Machine-learning estimates:

CdGa2HgP2S2 (P-1, #2), Ga on the Hg site by ML-HSE06 (remark: further charges may be stable) => (+/0) level relative to the valence band maximum 1.8 eV